Machine-learning estimates, not calculations

[ML-estimated HSE06] 2H-WSe2, interstitial Cl next to interstitial Ni (remark: shallow levels aren't counted): energy of the +1/0 transition above the valence band top = 0.94 eV